The following values are all machine-learning estimates of the named functional's results, rather than calculations or measurements. Some random noise has been added.

The short answer is that the surrogate r2SCAN meta-GGA dopant segregation energy for one cobalt atom in an interstitial position located at the Si(110)/VGe₂ (CrSi2 type) boundary (remark: an idealized interface) is about -2.17 eV.
Result for one beryllium atom in place of a host Si atom at the buried interface of ZrIr₂ (relaxed from COD 1522490)-covered Si(100) (remark: an idealized interface), surrogate r2SCAN meta-GGA level, interfacial dopant segregation energy: -1.8 eV.
If surrogate r2SCAN meta-GGA is used for tellurium at a site normally held by Ge at the interface that Ge(111) forms with NiSi₂ (remark: an idealized interface), the resulting segregation energy per dopant atom is -2.1 eV.
Modelling one tellurium atom in place of a host Ge atom at the interface that Ge(100) forms with Ga (α-gallium) (remark: an idealized interface) with surrogate r2SCAN meta-GGA, one finds that the dopant segregation energy (positive if the dopant prefers the semiconductor interior to every interface site) is -2.0 eV.
Result for the zinc-on-Si substitution at the Zr₅Ge₃/Si(100) interface (remark: an idealized interface), surrogate r2SCAN meta-GGA level, segregation energy per atom (most stable interface position minus a position inside the semiconductor): about -2.06 eV.
For the segregation energy of interstitial silver placed at the Ca-on-Si(110) interface (remark: an idealized interface), surrogate r2SCAN meta-GGA yields -3.0 eV.
The surrogate r2SCAN meta-GGA number for the segregation energy (best interface site versus semiconductor bulk, negative values favour pile-up) of an interstitial tungsten atom at the buried interface of PdSi-covered Si(110) (remark: an idealized interface) is about -1.48 eV.
The table lists the surrogate r2SCAN meta-GGA best-site segregation energy (interface minus semiconductor interior) for molybdenum at an interstitial site sitting between the Mg (hcp) film and the Si(100) surface (remark: an idealized interface) as about -1.49 eV.
Turning to a single hafnium interstitial at the plane of contact between Ca and Si(110) (remark: an idealized interface), the surrogate r2SCAN meta-GGA energy of segregation (dopant at the optimal interface site minus dopant in the semiconductor) amounts to -2.5 eV.
The surrogate r2SCAN meta-GGA segregation energy (final minus initial energy as the dopant leaves the semiconductor interior for the best interface site) for interstitial iron at the interface of a-Al₂O₃ on Si(100) (remark: an idealized interface; a learned potential made the glass) is 0.0 eV.
